Rough figures, taken from calculations and perturbed at random

[approximate HSE06] monoclinic HfO2, Al atom occupying a Hf site paired with a Si_Hf substitution: ε(0/-1) above the valence band maximum = 1.13 eV